| Crystal | Symmetry | Functional | Result |
|---|---|---|---|
| dysprosium orthogallate | P6₃cm, #185 | ML-r²SCANh | ε_s 12.2 |
| Ba₂Sr₂CaHgO₈ | I4/mmm, #139 | ML-DFT-HSE06 | high-frequency dielectric constant 4.14 |